| crystal | symmetry | case | method | result |
|---|---|---|---|---|
| Ga₈SbSi₇ | Ama2 | gallium interstitial migration, ion charge: 3, path: the easiest | ML-r²SCAN on a learned potential's paths | migration energy 0.41 eV |
| Lu(HF)(BF4)2F | P21/m | H migration by the interstitial mechanism, charge: 1, path: the easiest | ML-HSE06 on a learned potential's paths | migration energy 0.23 eV |
| Mg4ZrAu5 | P4/mmm | - | ML-DFT-r2SCAN | incompressibility 100 GPa |
| Y3CuSb2 | Ibam | neutral Y vacancy, Y-rich | ML-r²SCAN+rVV10 | E_form 1.85 eV |